Estimated by a model fitted to DFT

| Formula | Method | Remark | Ideal work of separation [J/m2] |
|---|---|---|---|
| P4/nmm CaHCl(001) on P-421m BaTe3(001) | ML-estimated r²SCAN+rVV10 | - | 0.2 |
| HgI$_2$(001) (P4$_2$/nmc) with a Hf$_3$Si$_2$(100) (P4/mbm) overlayer | ML-estimated r²SCAN+rVV10 | this method failed a lab check: work of separation | 2 |
| Pm-3m ThTe(110) on R-3c Ni3C(10-14) | ML-estimated r²SCAN+rVV10 | - | 3.4 |
| Mg(0001) (P6$_3$/mmc) with a Pt$_3$Ge(112) (I4/mcm) overlayer | ML-estimated r²SCAN+rVV10 | - | 3.1 |
| TaSi$_2$(10$\bar{1}$1) (P6$_4$22) with a V(110) (Im$\bar{3}$m) overlayer | ML-estimated r²SCAN+rVV10 | - | 4.4 |
| Ru(0001) (P6$_3$/mmc) with an IrGe$_4$(0001) (P3$_1$21) overlayer | ML-estimated r²SCAN+rVV10 | - | 3.6 |
| Pm-3m ThRh3(110) on Pnma SrRuO3(100) | ML-estimated r²SCAN+rVV10 | - | 3.5 |
| BaTiF$_6$(11$\bar{2}$0) (R$\bar{3}$m) with a LiI(111) (Fm$\bar{3}$m) overlayer | ML-estimated r²SCAN+rVV10 | - | 0.4 |